Estimates for ideal, clean interfaces

ML-estimated r2SCAN+rVV10 gives BaGeF6(01-12) (R-3m) on top of Cd2GeAs4(001) (Pnma) a work of separation of 0.29 J/m^2.
ML-estimated r2SCAN+rVV10 predicts that P63/mmc Nb2AlC(0001) on Pm-3m PrHg(110) has a work of separation of 2.85 J/m^2.